# Values estimated by a neural network for known or invented materials

At the ML-DFT (LDA) level, Al2 Ga1 Sb3 (010) (space group Cc) shows a γ$_{surf}$ of 0.72 J/m^2.
According to ML-DFT-r2SCAN, ordered Sn$_{0.125}$Si$_{0.875}$P$_{2}$ (100) (space group Pm) has a γ$_{surf}$ of 0.08 J/m^2.
At the ML-r²SCAN+rVV10 level, the (010) surface of CdZn2SSe2 (space group Cmc21) shows a γ$_{surf}$ of 0.50 J/m^2.
At the ML-DFT-r2SCAN level, the (111) surface of Ti4GaB (space group P4/mcc) shows a γ$_{surf}$ of 2.28 J/m^2.
According to ML-r²SCAN+D4, O1 Sb2 Te2 (001) (space group P4/nmm) has a γ$_{surf}$ of 0.15 J/m^2.
At the ML-r²SCAN+rVV10 level, Fr2 Pd3 Te4 (011) (space group Fmmm) shows a γ$_{surf}$ of 0.27 J/m^2.
At the ML-r²SCAN+rVV10 level, As1 In1 Se2 (100) (space group C2/m) shows a γ$_{surf}$ of 0.23 J/m^2.
At the ML-r²SCAN+rVV10 level, Ag2 Cd1 Ge1 Se1 Te3 (001) (space group Cm) shows a γ$_{surf}$ of 0.37 J/m^2.
At the ML-DFT-r2SCAN level, Ge2 O7 S3 Y4 (114) (space group I4$_{1}$/amd) shows a γ$_{surf}$ of 0.97 J/m^2.
At the ML-DFT-r2SCAN level, the (100) surface of CaPdGa2 (space group Cmcm) shows a γ$_{surf}$ of 1.16 J/m^2.
According to ML-DFT-r2SCAN, Ge1 Ir2 O7 (10-2) (space group P2/m) has a γ$_{surf}$ of 1.25 J/m^2.
At the ML-r²SCAN+rVV10 level, Cd1 Cu2 S2 Si1 Te2 (10-1) (space group C2) shows a γ$_{surf}$ of 0.54 J/m^2.